Please note that all values here are machine-learned estimates of the indicated method's results, not actual calculations or measurements. Some random noise has been added.

For a system consisting of the vacancy-fluorine pair ($\mathrm{V_{Si}}$–$\mathrm{F_{Ge}}$) in zinc-blende SiGe (ordered alloy), the ML-HSE06 binding energy of the complex (positive = bound) for neutral pair from neutral constituents is about 2.0 eV.
Method: ML-HSE06; property: binding energy (positive if they attract) (between neutral defects); structure: the Pt–Sc complex (Pt_Ge–Sc_i) in zinc-blende Si0.5Ge0.5 (atomically ordered alloy); value: 2.0 eV.
The entry for a monovacancy with three Te and one As substituted in its first shell in diamond-cubic Ge (Fd-3m, #227) records the ML-HSE06 total neutral-cluster binding energy as 8.5 eV.
In the case of a pair made of Ge-site W and Ge-site vanadium in zinc-blende Si$_{0.5}$Ge$_{0.5}$ (F-43m, an ordered alloy), the binding energy (positive if they attract) (between neutral defects) from ML-HSE06 is 1.67 eV.
The ML-HSE06 data give the binding energy (positive if they attract) (between neutral defects) for a substitutional Sb impurity adjacent to a Cr interstitial defect in diamond cubic silicon (Fd-3m) as about 0.12 eV.
